Machine-learning estimates, not calculations

zinc-blende AlAs, complex of an extra, interstitial Li atom and an extra, interstitial N atom / surrogate HSE06 / stabilization energy of the pair in Li_i(+1) + N_i(-1) → Li_i–N_i(0) 0.91 eV
wurtzite AlN (space group P63mc), complex of Cl at an interstitial site and substitutional P on the Al site at nearest-neighbour separation / surrogate HSE06 (remark: shallow levels aren't counted) / ε(+3/+2) − E_V 1.68 eV